* Ba2InGaN in P21/m: ML-r2SCAN+rVV10 shear elastic modulus 15.1 GPa
* monolayer PbI2 on Ni(111): ML-r2SCAN+rVV10 with HSE06 band edges (remark: this method failed a lab check) n-type Schottky barrier -0.09 eV
* PbSn0.5Ti0.5O3/LaGa0.75Sc0.25O3 interface on a (001) KTaO3 substrate: an ML model of a dielectric-dependent hybrid with spin–orbit coupling (remark: this method failed a lab check) conduction band step from PbSn0.5Ti0.5O3 to LaGa0.75Sc0.25O3 2.36 eV
* YRh5–Si (110) interface, with interfacial Y: ML-DFT (r2SCAN) interface energy E_int -3.17 J/m^2
* C3Sb5As in No. 166, (10-17) slab: ML-RPBE adsorption energy of atomic nitrogen at the GGA-RPBE level 1.06 eV
* yttrium mononitride in No. 186, neutral vacancy on the yttrium sublattice (V_{Y}), Y-rich: ML-DFT (r2SCAN) ΔEf 9.07 eV
* amorphous Al61Si39 oxynitride with 7% N: ML-r2SCAN+rVV10 (remark: a learned potential made the glass) Young's modulus (Y) 122 GPa
* BeSiP2 in Pmc21: ML-DFT (r2SCAN) estimated energy gap 1.16 eV
* La0.5Y0.5LuO3/SrHfO3 on BaSnO3(001): an ML model of a dielectric-dependent hybrid with spin–orbit coupling (remark: this method failed a lab check) valence band step from SrHfO3 to La0.5Y0.5LuO3 0.90 eV
* TiZr2O6 in No. 136: ML-DFT (r2SCAN) optical dielectric constant 5.35
* Cu4MgGe in No. 216: ML-DFT (r2SCAN) electron-phonon resistivity at 300 K 13.5 μΩ cm
* InRbO2 in No. 61: ML-DFT (r2SCAN) me* 0.36 m_e